Machine-learning estimates, not calculations

monoclinic ZrO2 (P21/c), Fe on Zr's site next to La on Zr's site / estimated HSE06 / binding energy (positive if they attract) (Fe_Zr(0) + La_Zr(-1) → Fe_Zr–La_Zr(-1)) 0.58 eV
4H-carborundum (P63mc, no. 186), P_C-V_Si associate / ML-estimated HSE06 / binding energy (positive if they attract) (between neutral defects) 4.29 eV
α-aluminum(III) oxide (R-3c, no. 167), Cl_O-Sr_Al associate / estimated HSE06 / binding energy (positive if they attract) (Cl_O(+1) + Sr_Al(0) → Cl_O–Sr_Al(+1)) 0.92 eV
2H-WS2 (P63/mmc), N on S's site next to interstitial Ni / ML-HSE06 / binding energy (positive if they attract) (Fermi level at the valence band's top) 0.74 eV
zinc-blende GaAs (F-43m), Si on As's site next to interstitial Cu / ML-estimated HSE06 / binding energy (positive if they attract) (between neutral defects) 1.9 eV
alpha-quartz SiO2 (P3221), S on O's site next to interstitial F / surrogate HSE06 / binding energy (positive if they attract) (S_O(+1) + F_i(+1) → S_O–F_i(+2)) 2.76 eV
ferroelectric orthorhombic hafnium(IV) oxide, C_O-F_i associate / estimated HSE06 / binding energy (positive if they attract) (C_O(+5) + F_i(-1) → C_O–F_i(+4)) 2.55 eV
rocksalt magnesium monoxide, B_Mg-Fe_Mg associate / surrogate HSE06 / binding energy (positive if they attract) (B_Mg(0) + Fe_Mg(0) → B_Mg–Fe_Mg(0)) 1.05 eV
indium gallium zinc oxide (InGaZnO4) (P2/m, no. 10), Li_In-Sn_Ga associate, ordered alloy / surrogate HSE06 / binding energy (positive if they attract) (between neutral defects) 2.72 eV
HfZrO4 (Pc), S on O's site next to Sb on Hf's site, an ordered alloy / ML-HSE06 / binding energy (positive if they attract) (S_O(0) + Sb_Hf(+1) → S_O–Sb_Hf(+1)) 0.6 eV
beta-trisilicon tetranitride (P63/m, no. 176), Cd_Si-Hf_Si associate / estimated HSE06 / binding energy (positive if they attract) (between neutral defects) 0.38 eV
zircon-type hafnium(IV) silicate, Al_Hf-V_Si associate / estimated HSE06 / binding energy (positive if they attract) (Al_Hf(-1) + v_Si(0) → Al_Hf–v_Si(-1)) 0.62 eV
rutile (titanium(IV) oxide), Ca_Ti-W_Ti associate / ML-estimated HSE06 / binding energy (positive if they attract) (Ca_Ti(-2) + W_Ti(0) → Ca_Ti–W_Ti(-2)) 0.07 eV
zincblende Si0.5Ge0.5 (F-43m, no. 216), V_Si-Be_i associate, ordered alloy / surrogate HSE06 / binding energy (positive if they attract) (v_Si(0) + Be_i(0) → v_Si–Be_i(0)) 2.12 eV
cubic yttrium sesquioxide, Mg_Y-Si_Y associate / ML-predicted HSE06 / binding energy (positive if they attract) (Mg_Y(+1) + Si_Y(+1) → Mg_Y–Si_Y(+2)) 0.97 eV
wurtzite zinc monoxide (P63mc, no. 186), H_i-Li_i associate / ML-predicted HSE06 / binding energy (positive if they attract) (between neutral defects) -0.32 eV